Output of a DFT surrogate for materials that may not exist (not first-principles results)

When Sr2TaMoO6 in P21/m is calculated with ML-r2SCAN+U, the CBM effective mass is 0.97 m_e. When F7O4Y5 in No. 41 is calculated with ML-r²SCAN, the CBM effective mass is 1.54 m_e.